Estimated by a model fitted to DFT

| compound | theory | remark | ideal work of separation (W_sep) [J/m^2] |
|---|---|---|---|
| Cr2AlC(0001)/AcH2(111) stack | estimated r2SCAN+rVV10 | - | 2.2 |
| Fe3C(010)/AlTi4N3(0001) stack | estimated r2SCAN+rVV10 | - | 4.97 |
| P63/mmc Er(0001) on P4/mmm TaRu(101) | estimated r2SCAN+rVV10 | - | 3.59 |
| CrO2(101)/Os(0001) stack | estimated r2SCAN+rVV10 | - | 2.64 |
| Sb2Te(0001)/Rb2PbCl6(111) stack | estimated r2SCAN+rVV10 | this method failed a lab check: work of separation | 0.5 |
| P-6m2 LiPd(0001) on P6/mmm FeSn(0001) | estimated r2SCAN+rVV10 | - | 3.17 |
| R-3m La2GeI2(0001) on F-43m GaP(110) | estimated r2SCAN+rVV10 | - | 0.2 |
| Amm2 BaTiO3(100) on Pnma Sb2S3(101) | estimated r2SCAN+rVV10 | - | 0.56 |
| Pm-3m ThRh3(100) on Fm-3m CaSe(100) | estimated r2SCAN+rVV10 | this method failed a lab check: work of separation | 2.07 |
| FeNi3(110)/CuInS2(101) stack | estimated r2SCAN+rVV10 | this method failed a lab check: work of separation | 2.52 |
| Fm-3m NiSi2(110) on I41/amd LuPO4(100) | estimated r2SCAN+rVV10 | this method failed a lab check: work of separation | 0.4 |
| TaTe4(100)/Mg(10-10) stack | estimated r2SCAN+rVV10 | - | 0.98 |
| TiSi2(021) (Cmcm)/LuRh2(110) stack | estimated r2SCAN+rVV10 | - | 4.3 |
| SrSn(001)/FePt(100) stack | estimated r2SCAN+rVV10 | - | 2.33 |
| LaCuO3(10-14)/rhombohedral BaTiO3(11-20) stack | estimated r2SCAN+rVV10 | this method failed a lab check: work of separation | 2.75 |
| CuGaSe2(101)/CuInS2(101) stack | estimated r2SCAN+rVV10 | - | 1.11 |